Q: What does ML-r²SCAN shifted to the HSE06 gap give for NaScGe2O6 (C2/c)?
A: The birefringence Δn at 589 nm is 0.035.

Q: What does ML-r²SCAN shifted to the HSE06 gap give for K6Na2AgH3O4F4 (R3c)?
A: The birefringence Δn at 589 nm is 0.0168.

Task: estimate the ML-r²SCAN shifted to the HSE06 gap result for Sr2Zn7F18 (P-1).
Answer: birefringence Δn at 589 nm 0.0078

Task: estimate the ML-r²SCAN shifted to the HSE06 gap result for Ba2SrZnTe2O2 (P-1).
Answer: birefringence Δn at 589 nm 0.175

Task: estimate the ML-r²SCAN+U+rVV10 shifted to the HSE06 gap result for Ni3OF5 (P21).
Answer: birefringence Δn at 589 nm 0.165

Task: estimate the ML-r²SCAN+U shifted to the HSE06 gap result for NiCu4O8 (Imm2).
Answer: birefringence Δn at 589 nm 1.01

Task: estimate the ML-r²SCAN+rVV10 shifted to the HSE06 gap result for triclinic C26H14I2N2O4 (P-1).
Answer: birefringence Δn at 589 nm 1.09

Task: estimate the ML-r²SCAN+rVV10 shifted to the HSE06 gap result for C6H6O6Np (Pnnm).
Answer: birefringence Δn at 589 nm 0.148

Task: estimate the ML-r²SCAN shifted to the HSE06 gap result for Li6CdGeO7 (P-3).
Answer: birefringence Δn at 589 nm 0.087

Q: What does ML-r²SCAN shifted to the HSE06 gap+SOC give for KBiGeS4 (P21/c)?
A: The birefringence Δn at 589 nm is 0.28.

Task: estimate the ML-r²SCAN+U shifted to the HSE06 gap result for monoclinic Li2FeInO4 (P2/m).
Answer: birefringence Δn at 589 nm 0.115

Q: What does ML-r²SCAN+rVV10 shifted to the HSE06 gap give for orthorhombic CsKSnS2 (Imm2)?
A: The birefringence Δn at 589 nm is 0.51.

Task: estimate the ML-r²SCAN shifted to the HSE06 gap result for Ho2SiO4Te (Pbcm).
Answer: birefringence Δn at 589 nm 0.085

Q: What does ML-r²SCAN+rVV10 shifted to the HSE06 gap give for tetragonal In2Se5 (I4/m)?
A: The birefringence Δn at 589 nm is 1.11.

Task: estimate the ML-r²SCAN shifted to the HSE06 gap result for Cs2NaGe6N9 (P63/m).
Answer: birefringence Δn at 589 nm 0.031

Q: What does ML-r²SCAN+U shifted to the HSE06 gap give for La2MgFe5SbO11 (P-4m2)?
A: The birefringence Δn at 589 nm is 0.131.

Q: What does ML-r²SCAN shifted to the HSE06 gap give for monoclinic Rb2CdSr2O4 (C2/m)?
A: The birefringence Δn at 589 nm is 0.096.

Q: What does ML-r²SCAN+rVV10 shifted to the HSE06 gap give for Pb3Sb8S15 (C2/c)?
A: The birefringence Δn at 589 nm is 0.46.

Task: estimate the ML-r²SCAN shifted to the HSE06 gap result for Ca7MgSc8O20 (Pnnm).
Answer: birefringence Δn at 589 nm 0.0228

Task: estimate the ML-r²SCAN+rVV10 shifted to the HSE06 gap result for C6H22N4O16P4Zn4 (P-1).
Answer: birefringence Δn at 589 nm 0.0173

Task: estimate the ML-r²SCAN+rVV10 shifted to the HSE06 gap result for SbSBr (Pnma).
Answer: birefringence Δn at 589 nm 0.62

Task: estimate the ML-r²SCAN+rVV10 shifted to the HSE06 gap result for hexagonal BiYH2I4 (P-6m2).
Answer: birefringence Δn at 589 nm 0.104

Task: estimate the ML-r²SCAN shifted to the HSE06 gap result for orthorhombic Ca2Ge3Bi2O11 (Fddd).
Answer: birefringence Δn at 589 nm 0.035

Q: What does ML-r²SCAN shifted to the HSE06 gap give for monoclinic FrCsH3ClF7 (Pc)?
A: The birefringence Δn at 589 nm is 0.201.